# Machine-learning estimates for real and hypothetical materials

We ran ML-r2SCAN meta-GGA on Ta4AlP (P4/mcc) and found that its universal anisotropy is 0.255. When SrLi3Al (I4mm) is calculated with ML-r2SCAN meta-GGA, the universal anisotropy is 1.78.